At the ML-r²SCAN level, W3Si on amorphous HfSiO4 (remark: a learned potential made the glass; this method failed a lab check) shows an effective work function (EWF) of 4.33 eV.